Neural-network predictions for materials that may not exist

Crystal, Symmetry, System, Functional, Remark, Result
(113) Ga2NbHf surface, #38, -, ML-r²SCAN, -, work function Φ 4.4 eV
"hexagonal La(0001)/cubic NaBr(100) interface, coincidence cell 2", -, -, ML-r2SCAN+rVV10 with HSE06 band edges, this method failed a lab check, electron barrier height 0.7 eV
TaSrF7, #205, native fluorine interstitial (F(i)), ML-r2SCAN with HSE06 band edges, further charges may be stable, donor level (1+/0) above Ev 1.6 eV
β-Al1.25Ga0.75O3/β-Al0.75Ga1.25O3 on β-Al0.25In0.25Ga1.5O3(010), -, -, an ML model of a dielectric-dependent hybrid with spin–orbit coupling, this method failed a lab check, valence band lineup (β-Al1.25Ga0.75O3 measured from β-Al0.75Ga1.25O3) -0.1 eV
Ba2FeMoO6, Fm-3m, -, ML-HSE, -, optical dielectric constant 5.7
Au2BaSiTe4, #121, -, ML-r2SCAN+rVV10, -, elastic shear modulus 12 GPa
AgPb2Zn2GaW2O12, Ibca, "(001) surface, from the bulk band edges", ML-HSE, -, E_vac − E_VBM 6.4 eV
CuLa2SbS5, #46, vacant copper site (Va(Cu)), ML-r2SCAN with HSE06 band edges, further charges may be stable, acceptor level (0/1−) above Ev 0.2 eV